| Compound | Symmetry | Method | Electron effective mass m* [mₑ] |
|---|---|---|---|
| Mg2Sr2As2S | #139 | ML-r2SCAN+rVV10 | 0.3 |
| ordered Rb1.5Li1.5Mg3CdF11 | #5 | ML-r²SCAN | 0.7 |
| CuHgO2 | #21 | ML-r2SCAN, without spin-orbit coupling, over all directions | 1.4 |
| SrGd2F8 | #123 | ML-r²SCAN | 26 |
| LiBiSe2 | #166 | ML-r²SCAN | 0.23 |
| MgC6O2N6H8 | #1 | ML-r2SCAN+rVV10 | 4 |
| BaPtV2O8 | #136 | ML-r²SCAN | 2.1 |
| monoclinic Gd2MoO6 | - | ML-r2SCAN+rVV10 | 9 |
| Sn2(PO4)2(SO4) | #9 | ML-r²SCAN | 0.6 |
| Tl2ZrCl6 | I4/mmm | ML-r2SCAN+U+rVV10 | 1.8 |
| C4H12BrAs | #186 | ML-r2SCAN+rVV10 | 1.0 |
| CdHg2S3 | #36 | ML-r2SCAN+rVV10 | 0.08 |
| BaSrTi6Ru2O17 | #2 | ML-r²SCAN | 12 |
| C12H13N7O3 | P-1 | ML-r²SCAN | 8 |
| Cs3Y3US8 | #166 | ML-r2SCAN+rVV10 | 3 |
| ScZnAgSeS2 | #11 | ML-r²SCAN | 1.1 |
| H11C4N9 | #14 | ML-r2SCAN+rVV10 | 5 |
| C16H16ClNO2Te2 | #7 | ML-r2SCAN+rVV10 | 4 |
| C12H36GaI3O6S6 | #148 | ML-r2SCAN+rVV10 | 2.5 |
| CsO3 | #14 | ML-r²SCAN | 19 |
| Na2HfIn2Ge2Se10 | #4 | ML-r2SCAN+rVV10 | 0.9 |
| CsBiMo2O8 | #164 | ML-r2SCAN+rVV10, without spin-orbit coupling, over all directions | 1.9 |
| Al6V7O18 | #148 | ML-r2SCAN+U | 15 |
| C2H4AgN3Se2 | #14 | ML-r2SCAN+rVV10 | 1.8 |
| NaIn3O5 | Pnma | ML-r²SCAN | 0.24 |
| YBi(BO3)2 | #148 | ML-r²SCAN | 1.2 |
| spinel MnSc2S4 | - | ML-r²SCAN | 0.6 |
| K2CdCr2O8·2H2O | #2 | ML-r²SCAN | 6 |
| Li2Tl2ThS4 | #166 | ML-r²SCAN | 1.0 |
| TlSnF3 | Cmcm | ML-r2SCAN+rVV10 | 0.6 |
| Sr4Gd8ZnPd3O20 | #15 | ML-r²SCAN | 4 |
| Sr5Cr3O12F | #173 | ML-r2SCAN+U | 16 |